# Properties predicted by machine learning for real and hypothetical materials (not first-principles results)

ML-DFT-r2SCAN gives BaSrEu3PtO7 (space group I-4m2) a bulk modulus of 111 GPa. ML-DFT-r2SCAN predicts that Au48FeGaPt3Sc8 (space group R3m) has a bulk modulus of 140 GPa. ML-DFT-r2SCAN predicts that CoMgRuTa (space group Pmmm) has a bulk modulus of 166 GPa. ML-DFT-r2SCAN predicts that Co4Ni3Y (space group P4/mmm) has a bulk modulus of 152 GPa.